The following values are all machine-learning estimates of the named functional's results, rather than calculations or measurements. Some random noise has been added.

According to ML-estimated DFT-HSE06, the pairing energy for neutral defects (energy cost of separating the pair) for the complex formed by a Ti interstitial and a Fe interstitial (Tiᵢ–Feᵢ) in diamond-cubic Ge equals about 1.9 eV.
For the fluorine interstitial at the Si (110) face beneath a layer of La (remark: an idealized interface), the ML-estimated DFT-r2SCAN segregation energy (dopant energy at the best interface site minus that inside the semiconductor) is about -3.20 eV.
Within the ML-estimated DFT-HSE06 approximation, the binding energy Eb for neutral pair from neutral constituents (energy cost of separating the pair) for the Mo–As complex (Moᵢ–As_O) in C-type yttrium oxide takes the value about 4.1 eV.
In the case of the tungsten interstitial sitting between the Zr0.9Al0.1O1.95 film and the Si (100) surface (remark: an idealized interface; a learned potential made the glass), the dopant segregation energy (positive if the dopant prefers the semiconductor interior to every interface site) from ML-estimated DFT-r2SCAN is 0.3 eV.
The pair binding energy (neutral defects, > 0 is attractive) for Ba on Ge's site next to Ba on Si's site in zinc-blende SiGe (F-43m, an ordered alloy), according to ML-estimated DFT-HSE06, is 2.5 eV.
As for the titanium interstitial trapped by a vacancy with two Te on neighbouring lattice sites in diamond cubic Si (Fd-3m) (remark: all defects neutral), the interstitial trapping energy with ML-estimated DFT-HSE06 comes out at 2.1 eV.
Here the Eb (positive if bound) for neutral pair from neutral constituents for the O_i–As_Ge pair in diamond-cubic germanium (#227) is given by ML-estimated DFT-HSE06 as 0.6 eV.
Our ML-estimated r²SCAN+rVV10 estimate of the relaxed work of separation (cost per unit area of detaching the film, with the impurity on the more favourable face) for the Cr (110)/Ta-terminated TaN (10-12) (tungsten carbide structure) stack with boron impurities at 8.8e14 cm⁻² between the layers (remark: this method has passed no lab check, and failed one on pairs that react) is about 4.59 J/m2.
